Estimated by a model fitted to DFT

Calculations on Sn on Zn's site next to Y on Zn's site in wurtzite ZnO (P63mc) with ML-predicted hybrid DFT (HSE06) (remark: shallow levels aren't counted) yield a trap level E_t − E_v (3+/2+) of 1.95 eV.
Calculations on the K_i-Cl_O complex in alpha-BeO with surrogate hybrid DFT (HSE06) (remark: shallow levels aren't counted) yield a trap level E_t − E_v (0/2−) of 8.79 eV.
Calculations on the N_i-Cl_i complex in C-type O3Sc2 with ML-predicted hybrid DFT (HSE06) (remark: shallow levels aren't counted) yield a trap level E_t − E_v (−/2−) of 4.1 eV.
Calculations on the Cu_i-Sb_Si complex in Si with estimated hybrid DFT (HSE06) (remark: shallow levels aren't counted) yield a trap level E_t − E_v (2+/+) of 0.63 eV.